Calculated results with some random noise added

A vanadium dopant on a Si site in 4H-SiC was studied in approximate hybrid DFT (HSE06), where its (0/−) thermodynamic transition level above the valence band edge equals 2.38 eV.
Migration of interstitial Mg in HfO2 (space group P21/c) (monoclinic, charge +2) was studied in approximate r2SCAN, where its hopping barrier for long-range diffusion (within the (-1 0 2) plane) equals 2.99 eV.